monoclinic fergusonite-type holmium niobate; ML-r²SCAN; sum of IR intensities 6301 km/mol
AlSeS5 in P1, No. 1; ML-r2SCAN+rVV10 and r2SCAN; sum of IR intensities 1131 km/mol
manganese(II) orthosilicate olivine; ML-r2SCAN+U and HSE06; sum of IR intensities 4407 km/mol
Ca2MgO3 in P-3m1, No. 164; ML-r2SCAN+U and HSE06; sum of IR intensities 4007 km/mol
BaGa2Se2S2 in Cccm, No. 66; ML-r2SCAN+rVV10 and r2SCAN; sum of IR intensities 1754 km/mol
BaCuYS3 in Cmcm, No. 63; ML-r²SCAN; sum of IR intensities 2257 km/mol
Mg3In2S6 in R3; ML-r²SCAN; sum of IR intensities 3739 km/mol
K3Au3P2 in R-3m; ML-r²SCAN; sum of IR intensities 1059 km/mol
Cd2Te3O8 in C2/c, No. 15; ML-r2SCAN+U and HSE06; sum of IR intensities 9185 km/mol
Ni3PSe4NO10 in Pna2_1, No. 33; ML-r2SCAN+U and HSE06; sum of IR intensities 11892 km/mol
Mg3ZnGe5O14 in P321, No. 150; ML-r²SCAN; sum of IR intensities 14125 km/mol
silver gallium oxide in I-42d, No. 122; ML-r2SCAN+rVV10 and r2SCAN; sum of IR intensities 2000 km/mol
Ba2Cu2ThSe5 in C2/m, No. 12; ML-r2SCAN+rVV10 and r2SCAN; sum of IR intensities 1799 km/mol
BABF in P6_3/m, No. 176; ML-r²SCAN; sum of IR intensities 4838 km/mol
ScV2Cu5P2O14 in C2; ML-r2SCAN and HSE06; sum of IR intensities 20484 km/mol
Zn4OS3 in P-43m, No. 215; ML-r²SCAN; sum of IR intensities 3167 km/mol
In6(YO3)5F3 in P6_3/m, No. 176; ML-r²SCAN; sum of IR intensities 19746 km/mol
Na2CoGeO4 in Pc, No. 7; ML-r2SCAN+U and HSE06; sum of IR intensities 3331 km/mol
SrSn(BO3)2 in Amm2, No. 38; ML-r²SCAN; sum of IR intensities 8065 km/mol
BiSb7O19 in Cmcm, No. 63; ML-r²SCAN; sum of IR intensities 22402 km/mol
Tm2Cu(SO4)2(TeO3)2 in P-1; ML-r2SCAN and HSE06; sum of IR intensities 14850 km/mol
molybdenum trisulphide in R3c, No. 161; ML-r²SCAN; sum of IR intensities 142 km/mol
BaLa2MnSe5 in I4/mcm, No. 140; ML-r2SCAN and HSE06; sum of IR intensities 2619 km/mol
AgMgInSe3 in C222_1, No. 20; ML-r2SCAN+rVV10 and r2SCAN; sum of IR intensities 1168 km/mol